Surrogate-model predictions

| Compound | Functional | Remark | W<sub>sep</sub> [J/m2] |
|---|---|---|---|
| R-3 MgTiO3(0001) on Immm CsS(010) | ML-estimated r2SCAN+rVV10 | - | 0.86 |
| Fm-3m LaS(100) on P-43m Cu3TaSe4(100) | ML-estimated r2SCAN+rVV10 | this method failed a lab check: work of separation | 1.25 |